Q: What does ML-r2SCAN+rVV10 give for P63/mmc Ti2AlN(0001) on P42/mnm SnO2(101)?
A: The shortest interatomic distance across the interface is 1.93 Å.

Q: What does ML-r2SCAN+rVV10 give for P63/mmc Ta2GaC(0001) on Cmcm Sr3Sn2O7(100)?
A: The interface dipole potential step ΔV is 4.03 eV.

Task: estimate the ML-r2SCAN result for CaSr₂CuF₈ (P1̄, no. 2).
Answer: zero-point vibrational energy 44.2 meV atom⁻¹

Q: What does ML-r2SCAN+rVV10 give for BiBr₃ (C2/m, no. 12)?
A: The elastic constant C66 is 6.1 GPa.